Machine-learning estimates, not calculations

A complex of S replacing an O atom and an extra, interstitial Zr atom in monoclinic ZrO2 [P21/c] was studied in ML-predicted HSE06 (remark: shallow levels aren't counted), where its thermodynamic charge transition level (+4/+3) from the valence band equals 3.25 eV. Within ML-HSE06, Al replacing a Hf atom next to Mn substituting for Zr in Hf0.5Zr0.5O2 in hafnia's polar orthorhombic form, with Hf and Zr in alternate (001) planes (remark: shallow levels aren't counted) is found to have a thermodynamic -2/-3 level above the valence band of 3 eV.